Estimates, from a fitted model

EuK$_2$Br$_4$ has an ML-estimated band gap of approximately 2.46 eV.

bismuth selenide chloride (BiSeCl) has an ML-estimated band gap of approximately 1.17 eV.

Mg2CuInSe4 has an ML-estimated band gap of approximately 1.77 eV.